Estimates, from a fitted model

# ML-estimated static dielectric constant; ML-estimated formation enthalpy [eV/atom]; ML-estimated room-temperature thermal conductivity [W/(m K)]; ML-estimated Debye temperature Θ_D [K]
Na8Co2TeSO12 | 8.0 -1.84 1.71 400
Al2TlPS6 | 10.6 -0.87 1.01 240
Ag2SiTeO6 | 10.0 -1.44 1.93 320
Ba0.2Ca0.8S | 10.5 -2.44 4.93 370
GaCO3 | 8.9 -1.77 5.4 560
Li6AgSbO6 | 11.5 -1.88 1.95 510
NaPd2BiO6 | 18.5 -0.92 3.58 350
MnMoF6 | 5.8 -2.75 2.60 290